Predictions of a model fitted to DFT for real and hypothetical materials (not first-principles results).

We ran ML-r2SCAN meta-GGA on the (111) surface of V3Al (space group Pm-3n) and found that its E_vac − EF is 3.99 eV. When the (01-12) surface of Na2Nb4O11 (space group R-3c) is calculated with ML-r2SCAN meta-GGA, the ionization potential (IP) is 7.27 eV. We ran ML-r2SCAN+rVV10 on NpPa2Rb2Se6 (space group C2/c, No. 15) and found that its modulus of rigidity (G) is 17.5 GPa. We ran ML-r2SCAN meta-GGA on Ba3Ga2Sn2 (space group Immm) and found that its predicted band-gap energy is 0.00 eV.